Approximate values from a learned model for materials that may not exist (not simulated directly)

formula	symmetry	method	bulk modulus K [GPa]
Tl6PbI8	Fm-3m, #225	ML-r²SCAN	13.8
Ti2CrPd	P4/mmm, #123	ML-LDA	187
RbTlGa2Te3	P2/m, #10	ML-r2SCAN+rVV10	23.9
Sc6Bi3AsSe2	R-3m, #166	ML-r2SCAN+rVV10	76
ErCrO4Br	P-1	ML-r²SCAN	56
Hf3Si3Os2Ru4	P4/mmm	ML-r²SCAN	254
Cd2Hf3Te2S6	P4_332, #212	ML-r2SCAN+rVV10	48.9
KAuNpSe3	Cmcm, #63	ML-r2SCAN+rVV10	34.6
ordered Ca0.25Ba0.75Te0.25S0.75	Pm-3m, #221	ML-r²SCAN	42.7
Sc2CuTe4	P2_1, #4	ML-r²SCAN	39.9
Ta2CoNi	P4/mmm, #123	ML-PBEsol	237
Nb4MnYSi2	I4/mcm	ML-r²SCAN	142
BeZn2GeP2S2	P-4m2, #115	ML-r²SCAN	85
TlCa(NO2)3	R3, #146	ML-r²SCAN	29.5
Sc6As5S	P4/mmm, #123	ML-r²SCAN	94
Li11PaCrW5O22	Cc, #9	ML-r2SCAN+U	112